Machine-learning estimates, not calculations

crystal & method & remark & result \\
\hline
La(111)/baddeleyite-type HfO$_2$(001) & ML-predicted r2SCAN+rVV10 & this method failed a lab check: a work of adhesion's change between two substrates & separation work 2 J m-2 \\
rhombohedral Ba$_2$PCl(0001)/trigonal SrMg$_2$N$_2$(0001) interface & ML-predicted r2SCAN+rVV10 & - & ideal work of separation (W$_{sep}$) 0.3 J m-2 \\
cubic ZnTe(100)/spinel ZnRh$_2$O$_4$(100) interface & ML-predicted r2SCAN+rVV10 & - & ideal work of separation (W$_{sep}$) 1.8 J m-2 \\
P21/c MoO2(10-1) on Pm-3m ScRh3(110) & ML-predicted r2SCAN+rVV10 & - & ideal work of separation (W$_{sep}$) 2.3 J m-2 \\
R-3m NaErS2(0001) on Pmn21 Ag3AsS4(010) & ML-predicted r2SCAN+rVV10 & - & ideal work of separation (W$_{sep}$) 0.4 J m-2 \\
Ti(0001)/MgCO$_3$(10−14) & ML-predicted r2SCAN+rVV10 & this method failed a lab check: a work of adhesion's change between two substrates & separation work 1.6 J m-2 \\
cubic Laves phase HfMo$_2$(111)/cubic LaZn(111) interface & ML-predicted r2SCAN+rVV10 & - & ideal work of separation (W$_{sep}$) 3.8 J m-2 \\
cubic MgSe(100)/cubic GeTe(100) interface & ML-predicted r2SCAN+rVV10 & - & ideal work of separation (W$_{sep}$) 0.3 J m-2 \\
Cmce CoGe2(110) on Pnma BaCO3(001) & ML-predicted r2SCAN+rVV10 & this method failed a lab check: work of separation & ideal work of separation (W$_{sep}$) 0.9 J m-2 \\
hexagonal Pt$_2$Si$_3$(0001)/tetragonal Nb$_3$B$_2$(110) interface & ML-predicted r2SCAN+rVV10 & - & ideal work of separation (W$_{sep}$) 4.2 J m-2 \\
trigonal Ag$_2$F(10-10)/orthorhombic ZrGe$_2$(010) interface & ML-predicted r2SCAN+rVV10 & - & ideal work of separation (W$_{sep}$) 2.3 J m-2 \\
P4/nmm BaHCl(001) on Fm-3m Rb2O(100) & ML-predicted r2SCAN+rVV10 & - & ideal work of separation (W$_{sep}$) 0.2 J m-2 \\